# Neural-network predictions for possibly hypothetical materials (not first-principles results)

* Sc4Ta5Ga6Re4B3 in C2/m, (001) surface: ML-PBEsol work function 4.0 eV